Learned estimates of DFT results for real and hypothetical materials (not first-principles results)

Calculations on glassy silicon titanium oxynitride (Si$_{0.79}$Ti$_{0.21}$O$_{1.43}$N$_{0.38}$) with ML-r2SCAN+rVV10 (remark: a learned potential made the glass) yield a mass density ρ$_{m}$ of 2.7 g/cc. With ML-r2SCAN, we obtain for Li2BeSiSe4 (space group Pmn21) a static relative permittivity of 7. Calculations on monoclinic C$_{11}$H$_{16}$BNO$_{4}$ (space group P2$_{1}$) with ML-r2SCAN+rVV10 yield a bulk modulus B of 14 GPa. With ML-HSE06, we obtain for an Ag-on-In antisite ($\mathrm{Ag_{In}}$) in chalcopyrite InAgTe$_{2}$ (remark: further charges may be stable) an acceptor level (0/-) above E$_{v}$ of 0.1 eV. With ML-r2SCAN, we obtain for the (201) surface of Cs2Cu2ThS4 (space group C2/m) a surface energy of 0.3 J m⁻². With ML-r2SCAN+rVV10, we obtain for monoclinic C$_{8}$H$_{6}$FAsO (space group P2$_{1}$) a rigidity modulus of 5 GPa. Calculations on tetragonal Au$_{2}$Cs$_{3}$Br (space group P4/mmm) with ML-HSE06 yield a predicted VBM–CBM gap of 2.1 eV. With ML-HSE06 on a learned potential's paths, we obtain for $\mathrm{Mg_{i}}$ migration in trigonal Ru$_{2}$MgO$_{6}$ (space group P$\bar{3}$1m) (ion charge: 2, path: the easiest) a diffusion barrier of 1.2 eV. With ML-r2SCAN, we obtain for Y7Sc3SiTe4Se6 (space group P-6) a rigidity modulus of 42 GPa. Calculations on a (10$\bar{1}$4)-oriented surface of rhombohedral PdAgSe$_{2}$ (space group R3m) with ML-r2SCAN+D4 yield a surface energy of 0.5 J m⁻². Calculations on monoclinic Hg$_{2}$Np$_{2}$SBrCl$_{9}$ (space group Pm) with ML-HSE06 yield an ion-clamped dielectric constant of 3.6. Calculations on monoclinic La$_{3}$ONS$_{2}$ (space group C2/m) (300 K) with ML-r2SCAN yield a phonon thermal conductivity of the isotopically pure crystal of 4 W/(m K).